strontium yttrium tantalum oxide (Sr₃YTa₃O₁₂) has an ML-estimated static relative permittivity of approximately 21.3.